Properties predicted by machine learning

Within ML-r2SCAN+rVV10, the scandium telluride ScTe3 (#14) is found to have a shear-wave speed cs of 1.8 km s⁻¹.
SrYMgFeO6 (#7) was studied in ML-DFT-r2SCAN, where its highest polar LO phonon frequency equals 711 cm^-1.
Within ML-DFT-r2SCAN, AuSb2Ti (#8) is found to have an Im ε_inter at ħω = 1 eV of 33.
Within ML-r2SCAN with HSE06 band edges, Hf2Ga3 on Ge(110) (remark: this method failed a lab check) is found to have a p-type barrier height of 0.1 eV.